ML-r2SCAN gives CrO6Sr2Tc(0001) (R-3) a surface energy of 1.54 J/m2.

ML-r2SCAN gives AuLaNi11(110) (C2/m) a surface energy of 1.85 J/m2.

ML-r2SCAN+rVV10 gives the (11-1) surface of KSrRh3PtBi4 (Pm) a surface energy of 0.81 J/m2.

ML-r2SCAN predicts that O7Sn11Ti3(10-1) (P1) has a surface energy of 0.51 J/m2.

ML-r2SCAN+rVV10 predicts that Al16Os7Zn6(110) (Fm-3m) has a surface energy of 1.83 J/m2.

ML-r2SCAN predicts that As4GeHgIn2(110) (Pmn21) has a surface energy of 0.43 J/m2.

ML-r2SCAN gives the (10-2) surface of C10H17NO3 (P21) a surface energy of 0.07 J/m2.

ML-r2SCAN+rVV10 predicts that silver orthovanadate(210) (P213) has a surface energy of 0.71 J/m2.

ML-r2SCAN gives Ru3W5(104) (P4/mmm) a surface energy of 2.86 J/m2.

ML-r2SCAN predicts that the (10-12) surface of Ba11Ga2As2P3 (P63/mcm) has a surface energy of 0.46 J/m2.

ML-r2SCAN gives the (01-12) surface of V3GaO6 (R3) a surface energy of 1.32 J/m2.

ML-r2SCAN predicts that Cr20CuLiTe32(001) (P-42m) has a surface energy of 0.17 J/m2.

ML-r2SCAN predicts that CePa4Si8Y3(11-23) (R-3m) has a surface energy of 1.30 J/m2.

ML-r2SCAN predicts that the (11-1) surface of AcSi7P10 (P2/c) has a surface energy of 0.70 J/m2.

ML-r2SCAN predicts that the (001) surface of InTiO (Pmmn) has a surface energy of 0.50 J/m2.

ML-r2SCAN predicts that CuGe3Y2(110) (Fmmm) has a surface energy of 1.01 J/m2.